Estimated by a model fitted to DFT

Formula	Functional	Remark	Work of separation (WoS) [J m⁻²]
rock-salt ThGe(100) on top of tetragonal AgLaOS(102)	surrogate r²SCAN+rVV10	this method failed a lab check: work of separation	1.2
rhombohedral RbSmS2(0001) on top of monoclinic SrGa4O7(110)	surrogate r²SCAN+rVV10	-	0.4